Approximate values from a learned model for materials that may not exist (not simulated directly)

crystal & space group & system & method & remark & result \\
\hline
monoclinic Li$_2$SeO$_2$ & P2$_1$/c & - & ML-r²SCAN+rVV10 & - & estimated band gap 2.95 eV \\
Ba2GeSe4 & Ama2 & (110) surface & ML-r²SCAN+rVV10 & - & ionization potential 5.91 eV \\
tetragonal MgZn$_4$Cd$_3$Ga$_2$Ag$_2$Te$_{12}$ & I$\bar{4}$m2 & - & ML-r2SCAN & - & estimated band gap 1.01 eV \\
Ca2RuO4 & Pbca & - & ML-PBEsol+U & - & static dielectric constant 15.9 \\
monoclinic Gd$_2$O$_2$Se & C2 & at a temperature of 300 K & ML-r2SCAN & - & isotopically pure lattice thermal conductivity 8.3 W/(m K) \\
amorphous Hf52Al22Sr15Sc11 oxide & - & - & ML-r²SCAN+rVV10 & a learned potential made the glass & formation energy -3.60 eV/atom \\
hexagonal LaAu$_2$Bi & P6$_3$/mmc & (0001)-oriented surface & ML-r²SCAN+rVV10 & - & surface energy 1.04 J/m² \\
orthorhombic Ti$_2$V$_2$Cr$_2$O$_{11}$ & Cmm2 & - & ML-HSE06 & - & estimated band gap 2.12 eV \\